Estimated by a model fitted to DFT

Crystal  Symmetry  System  Theory  Result
silicon  -  nearest-neighbor Bi_{Si}–Na_{i} pair  ML-predicted HSE  E_b ((Bi_{Si}–Na_{i})^2+ formed from Bi_{Si}^+ + Na_{i}^+, positive = bound) -0.34 eV
β-gallium(III) oxide  C2/m, No. 12  nearest-neighbor Ge_{Ga}–Y_{Ga} pair  ML-HSE  E_b (neutral defects, positive = bound) 0.05 eV